## non-crystalline LaSb (atomic ratio La:Sb = 69:31)
ML-r2SCAN+rVV10 results
remark: a learned potential made the glass
Young's modulus: 41.8 GPa

## Sn–Ga–In–O glass (29.1 at.% Sn, 3.1 at.% Ga, 2.1 at.% In and 65.8 at.% O)
ML-r2SCAN+rVV10 results
remark: a learned potential made the glass
Young's modulus: 128 GPa

## amorphous Sr0.49C0.39B0.12 (ρ = 2.736 g/cm³)
ML-r2SCAN+rVV10 results
remark: a learned potential made the glass
Young's modulus: 61 GPa

## Hf–Si–Sr–O glass (25.7 at.% Hf, 5.8 at.% Si, 2.7 at.% Sr and 65.8 at.% O)
ML-r2SCAN+rVV10 results
remark: a learned potential made the glass
Young's modulus: 122 GPa

## amorphous Hf61Ta23Zr16 oxide
ML-r2SCAN+rVV10 results
remark: a learned potential made the glass
Young's modulus: 136 GPa

## SiPCN glass (atomic ratio Si:P:C:N = 54:12:27:7, 2.432 g/cm3)
ML-r2SCAN+rVV10 results
remark: a learned potential made the glass
Young's modulus: 159 GPa

## Si–La–Zr–O–N glass (20.4 at.% Si, 9.1 at.% La, 6.9 at.% Zr, 54 at.% O and 9.5 at.% N)
ML-r2SCAN+rVV10 results
remark: a learned potential made the glass
Young's modulus: 93 GPa

## Si–Mg–La–O glass (18.2 at.% Si, 12 at.% Mg, 8.5 at.% La and 61.2 at.% O)
ML-r2SCAN+rVV10 results
remark: a learned potential made the glass
Young's modulus: 87 GPa